Rough figures, taken from calculations and perturbed at random

| Formula | Space group | Case | Functional | Remark | Result |
|---|---|---|---|---|---|
| diamond (C) | - | As–N defect pair (AsC–NC) | approximate HSE06 | - | E<sub>CBM</sub> - E(+/2+) 3.15 eV |
| 4H-SiC | - | F–vacancy defect pair (FC–VC) | approximate HSE06 | - | E<sub>CBM</sub> - E(2+/3+) 2.18 eV |
| ordered Hf<sub>0.5</sub>Zr<sub>0.5</sub>O<sub>2</sub> | Pc | W–O defect pair (W<sub>Hf</sub>–O<sub>i</sub>), chemically ordered alloy | approximate HSE06 | W_Hf–O_i(-5) may not be converged; some electrons of W_Hf–O_i(-5) may be the host's own | E<sub>CBM</sub> - E(5-/2-) 0.58 eV |
| cubic Y<sub>2</sub>O<sub>3</sub> | Ia-3 | Ca dopant on an Y site (CaY) | approximate HSE06 | - | E<sub>CBM</sub> - E(-/0) 5.27 eV |